Machine-learning estimates, not calculations

[surrogate r2SCAN+rVV10] Pt(001) deposited on TaN-terminated ε-TaN-type TaN(0001) (remark: this method has passed no lab check, and failed one on pairs that react): interfacial work of separation = 2.7 J/m^2
[surrogate r2SCAN+rVV10] cubic ZrN(100)/cubic RuAl(100) interface: interfacial work of separation = 4.1 J/m^2
[surrogate r2SCAN+rVV10] orthorhombic FeAl₃Si₂(001)/hexagonal BaAg₅(10-10) interface: interfacial work of separation = 2.4 J/m^2
[surrogate r2SCAN+rVV10] P63/mmc NiAs(10-10) on Fm-3m ThN(100): interfacial work of separation = 2.3 J/m^2
[surrogate r2SCAN+rVV10] cubic MgAu(111)/orthorhombic NbB(010) interface: interfacial work of separation = 3 J/m^2
[surrogate r2SCAN+rVV10] Al₃Sc(111) deposited on Ta-terminated Ta₂AlC(0001) (remark: this method has passed no lab check, and failed one on pairs that react): interfacial work of separation = 3.9 J/m^2
[surrogate r2SCAN+rVV10] B2 TiRe(100)/chalcopyrite CaGeN₂(001) interface (remark: this method failed a lab check: work of separation): interfacial work of separation = 3.2 J/m^2
[surrogate r2SCAN+rVV10] D022 NbGa₃(101)/cubic Ca(100) interface: interfacial work of separation = 2.2 J/m^2
[surrogate r2SCAN+rVV10] I4/mmm VNi3(112) on Pm-3m Pd3Sn(111): interfacial work of separation = 3.7 J/m^2
[surrogate r2SCAN+rVV10] hexagonal PdTe(10-10)/tetragonal ZnCN₂(100) interface (remark: this method failed a lab check: work of separation): interfacial work of separation = 0.4 J/m^2
[surrogate r2SCAN+rVV10] hexagonal TiSe(10-10)/TiSi₂(001) (Cmcm) interface: interfacial work of separation = 1.8 J/m^2
[surrogate r2SCAN+rVV10] cubic PdCu₃(110)/orthorhombic Ge₂ON₂(110) interface (remark: this method failed a lab check: work of separation): interfacial work of separation = 2 J/m^2